At the ML-r2SCAN+rVV10 level, the (101) surface of Na6HgTe3 (P4/nmm) shows an ionization potential of 3.77 eV.
At the ML-r2SCAN+rVV10 level, the cubic cadmium telluride (110)/monoclinic lanthanum vanadate (010) interface, coincidence cell 2 (remark: this method failed a lab check) shows a work per unit area to separate the interface into two free surfaces of 0.38 J/m^2.
At the ML-r2SCAN+rVV10 with HSE06 band edges level, In(101) on NaCl(001) (rock salt structure) shows a Schottky barrier height for electrons of 2.71 eV.
According to ML-r2SCAN, Ca4RuH5(310) (I4/m, No. 87) has a work function of 2.52 eV.
At the ML-r2SCAN+rVV10 level, Ba2Sb3(010) (P21/c, No. 14) (from the bulk band edges) shows an ionization potential of 3.41 eV.
At the ML-r2SCAN+rVV10 with HSE06 band edges level, cubic PtSn2(111) on rhombohedral Ba3As2O8(0001) (remark: this method failed a lab check) shows a Schottky barrier height for electrons of 2.73 eV.
At the ML-r2SCAN+rVV10 level, LuInTe3 (Pmc21, No. 26) shows a compression modulus of 25.7 GPa.
According to ML-r2SCAN+U and HSE06, Ca3Fe3NbSi2O14 (P321) has a static relative permittivity of 25.5.